Q: What does ML-r2SCAN give for Ac4GaSn [C2/c]?
A: The atomization energy per atom with SOC is 3.66 eV per atom.

Task: estimate the ML-r2SCAN result for Cu1 La1 O2 Se1 Sn1 [Cmcm, #63].
Answer: atomization energy per atom with SOC 5.03 eV per atom

Task: estimate the ML-r2SCAN result for W23OsRh48 [Pm].
Answer: atomization energy per atom with SOC 6.28 eV per atom

Q: What does ML-r2SCAN give for Cs2 Se3 Zr1 [C2/m, #12]?
A: The atomization energy per atom with SOC is 4.01 eV per atom.